Parameter used for ordered Ti0.125Hf0.875O2 — ML-estimated band gap: 3.51 eV
Parameter used for Ba2ZnCu2(SCl)2 — ML-estimated band gap: 3.10 eV
Parameter used for EuBe2Bi2 — ML-estimated band gap: 0.40 eV
Parameter used for Ba2LaScTe5 — ML-estimated band gap: 0.97 eV